Learned estimates of DFT results for known or invented materials (not calculations):

When Li2Sn2TeSe2 in R-3m is calculated with ML-r²SCAN, the ΔHf is -0.75 eV atom⁻¹.
We ran ML-r²SCAN on CaLu3NbSi2O12 in C2 and found that its conduction-band effective mass is 8.0 m_0.